Values estimated by a neural network for possibly hypothetical materials (not calculations)

We ran ML-r2SCAN with HSE06 band edges on the NbPt2/Ge(110) interface (remark: this method failed a lab check) and found that its electron injection barrier is 0.60 eV.
We ran ML-r2SCAN with HSE06 band edges on YAg on 3C-SiC(110) (remark: this method failed a lab check) and found that its electron injection barrier is 0.68 eV.